formula, method, remark, VBM of the first layer relative to the second layer [eV]
"KNbO3/PbTiO3 heterojunction, (001) orientation, at the in-plane lattice constant of Sr0.5Pb0.5TiO3", an ML model of a dielectric-dependent hybrid with spin–orbit coupling, this method failed a lab check, -1.10
β-Al1.25Ga0.75O3/β-Al1.5Ga0.5O3 on β-Al0.75Ga1.25O3(010), an ML model of a dielectric-dependent hybrid with spin–orbit coupling, this method failed a lab check, 0.07
"β-Ga1.5Al0.5O3/β-In0.5Al0.5GaO3 heterojunction, (001) orientation, at the in-plane lattice constant of β-AlIn0.25Ga0.75O3", an ML model of a dielectric-dependent hybrid with spin–orbit coupling, this method failed a lab check, -0.24
β-AlIn0.5Ga0.5O3/β-Al0.75Ga1.25O3 on β-Al0.25Ga1.75O3(010), an ML model of a dielectric-dependent hybrid with spin–orbit coupling, this method failed a lab check, -0.05
β-In0.5Ga1.5O3/β-Al0.25Ga1.75O3 on β-Al1.25In0.25Ga0.5O3(−201), an ML model of a dielectric-dependent hybrid with spin–orbit coupling, this method failed a lab check, 0.38
"Pb0.5Ca0.5TiO3/Sr0.5Ca0.5Sn0.75Ge0.25O3 heterojunction, (001) orientation, at the in-plane lattice constant of LSAT", an ML model of a dielectric-dependent hybrid with spin–orbit coupling, this method failed a lab check, 2.07
PbHf0.75Ti0.25O3/Ba0.5Ca0.5TiO3 on SrTiO3(001), an ML model of a dielectric-dependent hybrid with spin–orbit coupling, this method failed a lab check, 0.83
"β-Ga0.75Al1.25O3/β-Ga0.5Al1.5O3 heterojunction, (010) orientation, at the in-plane lattice constant of β-Ga2O3", an ML model of a dielectric-dependent hybrid with spin–orbit coupling, this method failed a lab check, 0.07
β-In0.5Ga1.5O3/β-In0.25Ga1.75O3 on β-Al1.25In0.25Ga0.5O3(−201), an ML model of a dielectric-dependent hybrid with spin–orbit coupling, this method failed a lab check, 0.19
"SrTi0.75Sn0.25O3/CaTi0.5Zr0.5O3 heterojunction, (001) orientation, at the in-plane lattice constant of SrHf0.25Ti0.75O3", an ML model of a dielectric-dependent hybrid with spin–orbit coupling, this method failed a lab check, 0.27
"KNbO3/CaGeO3 heterojunction, (001) orientation, at the in-plane lattice constant of SrTiO3", an ML model of a dielectric-dependent hybrid with spin–orbit coupling, this method failed a lab check, 0.14
"SrSnO3/Pb0.5Ba0.5TiO3 heterojunction, (001) orientation, at the in-plane lattice constant of K0.5Na0.5Ta0.5Nb0.5O3", an ML model of a dielectric-dependent hybrid with spin–orbit coupling, this method failed a lab check, -1.68
"KNbO3/BaSnO3 heterojunction, (001) orientation, at the in-plane lattice constant of NaTaO3", an ML model of a dielectric-dependent hybrid with spin–orbit coupling, this method failed a lab check, 0.41
β-Al0.25In0.25Ga1.5O3/β-Al0.5In0.5GaO3 on β-Al0.75Ga1.25O3(010), an ML model of a dielectric-dependent hybrid with spin–orbit coupling, this method failed a lab check, -0.21
"SrGe0.5Hf0.5O3/PbTiO3 heterojunction, (001) orientation, at the in-plane lattice constant of LSAT", an ML model of a dielectric-dependent hybrid with spin–orbit coupling, this method failed a lab check, -1.73
β-Ga2O3/β-AlIn0.25Ga0.75O3 on β-Al1.5In0.5O3(010), an ML model of a dielectric-dependent hybrid with spin–orbit coupling, this method failed a lab check, 0.08
"AgNbO3/Pb0.5Ba0.5TiO3 heterojunction, (001) orientation, at the in-plane lattice constant of BaHf0.25Ti0.75O3", an ML model of a dielectric-dependent hybrid with spin–orbit coupling, this method failed a lab check, -0.05
"BiScO3/CaZrO3 heterojunction, (001) orientation, at the in-plane lattice constant of PrScO3", an ML model of a dielectric-dependent hybrid with spin–orbit coupling, this method failed a lab check, 1.23
"CaHfO3/PbTi0.75Hf0.25O3 heterojunction, (001) orientation, at the in-plane lattice constant of BaSnO3", an ML model of a dielectric-dependent hybrid with spin–orbit coupling, this method failed a lab check, -1.28
LaScO3/Y0.5Bi0.5ScO3 on Ba0.5Sr0.5TiO3(001), an ML model of a dielectric-dependent hybrid with spin–orbit coupling, this method failed a lab check, -0.97
Sr0.5Ca0.5SnO3/La0.5Y0.5ScO3 on PrScO3(001), an ML model of a dielectric-dependent hybrid with spin–orbit coupling, this method failed a lab check, -0.77
"KNbO3/BaTi0.75Zr0.25O3 heterojunction, (001) orientation, at the in-plane lattice constant of KNbO3", an ML model of a dielectric-dependent hybrid with spin–orbit coupling, this method failed a lab check, 0.08
KNb0.75Sb0.25O3/KNbO3 on LaScO3(001), an ML model of a dielectric-dependent hybrid with spin–orbit coupling, this method failed a lab check, -0.21
"BaZrO3/Pb0.5Sr0.5HfO3 heterojunction, (001) orientation, at the in-plane lattice constant of NdScO3", an ML model of a dielectric-dependent hybrid with spin–orbit coupling, this method failed a lab check, -1.21